Surrogate-model predictions

At the estimated r²SCAN level, Au migration by the interstitial mechanism in BeO [P63mc] (wurtzite, charge 0) shows a migration barrier of 0.9 eV.